formula  space group  case  method  remark  result
Be3Zn14Si9Os3Pt7  No. 160  -  ML-DFT-r2SCAN  -  predicted E_gap 0.00 eV
Re3Ta deposited on HfO2  -  -  ML-DFT-r2SCAN  a learned potential made the glass; this method failed a lab check  effective gate work function φm,eff 3.94 eV
Er2PtHf3  P63/mmc  (0001) surface  ML-DFT-r2SCAN  -  surface energy γ 1.58 J m-2
HgS2O6F2  P-3  -  ML-r2SCAN+rVV10  -  average electron effective mass 0.85 m0
TlAgRhF6  No. 149  -  ML-DFT-r2SCAN  -  hole effective mass mh* 5.9 m0
AgInS2(110)/ZnF2(100) interface  -  -  ML-r2SCAN+rVV10 with HSE06 band edges  -  VBO (AgInS2 − ZnF2) 3.66 eV
Nb2O5(111) covered by Ti(0001)  -  -  ML-r2SCAN+rVV10 with HSE06 band edges  -  Ec − EF at the interface 0.33 eV
WGeAl  No. 12  (110) surface plane  ML-DFT (LDA)  -  surface energy γ 2.00 J m-2
monolayer α-In2Se3 (octahedral In down) on Ga(010)  -  -  ML-r2SCAN+rVV10  -  Wad (unrelaxed) 1.82 J m-2
Sc2Ge2Ni  No. 65  -  ML-DFT-r2SCAN  -  bulk resistivity at room temperature 31.6 μΩ-cm
RaCd3Sn2S3Br6  No. 63  -  ML-r2SCAN+rVV10  -  hole effective mass mh* 1.63 m0
Ba24Bi15O60(AsO4)  R3m  -  ML-DFT-HSE06  -  predicted E_gap 2.64 eV
monolayer WSi2N4 on Sn(101)  -  -  ML-r2SCAN+rVV10 with HSE06 band edges  this method failed a lab check  Ec − EF at the interface 1.09 eV
Mg3Ti3Mo2WO18  No. 143  -  ML-DFT-r2SCAN  -  total (electronic + ionic) dielectric constant 25.7
amorphous 53.7Al2O3-37.4ZrO2-8.9Na2O (mol%)  -  -  ML-r2SCAN+rVV10  a learned potential made the glass  per-atom formation energy -3.27 eV per atom
Sn3(Nd3O7)(NO3)  I-4  -  ML-DFT-r2SCAN  -  average electron effective mass 3.1 m0